Output of a DFT surrogate for real and hypothetical materials (not first-principles results).

Crystal; Theory; Remark; Work of separation [J/m²]
ZrSe3(001) covered by hexagonal CdSe(10-10); ML-r2SCAN+rVV10; this method failed a lab check; 0.25
C2/c V2Se9(110) on F-43m DyNiSb(110); ML-r2SCAN+rVV10; this method failed a lab check; 1.65
AlF3(10-14) covered by As2Te3(001); ML-r2SCAN+rVV10; this method failed a lab check; 0.22
α-W(110) covered by cubic LaAlO3(110); ML-r2SCAN+rVV10; this method failed a lab check; 2.20